Surrogate-model predictions

When the Cr2AlC(10-10)/YPd3(110) interface is calculated with ML-predicted r²SCAN+rVV10, the work of separation is 2.63 J/m². When the In(110)/NdAlO3(01-12) interface is calculated with ML-predicted r²SCAN+rVV10 (remark: this method failed a lab check: work of separation), the work of separation is 0.92 J/m². We ran ML-predicted r²SCAN+rVV10 on a CuAu(101)/YAlO3(010) stack (remark: this method failed a lab check: a work of adhesion's change between two substrates) and found that its work of separation is 1.64 J/m². We ran ML-predicted r²SCAN+rVV10 on the Ni(111)/TaBO4(100) interface (remark: this method failed a lab check: work of separation) and found that its work of separation is 1.34 J/m². When the NbSb2(10-1)/LaRh2(111) interface is calculated with ML-predicted r²SCAN+rVV10, the work of separation is 2.24 J/m². We ran ML-predicted r²SCAN+rVV10 on the V2AlC(0001)/LaGaO3(110) interface (remark: this method failed a lab check: work of separation) and found that its work of separation is 2.98 J/m². We ran ML-predicted r²SCAN+rVV10 on the ZrRu(100)/MnIr(112) interface and found that its work of separation is 4.55 J/m². We ran ML-predicted r²SCAN+rVV10 on the ScSb(100)/Nb2Se9(001) interface (remark: this method failed a lab check: work of separation) and found that its work of separation is 0.59 J/m².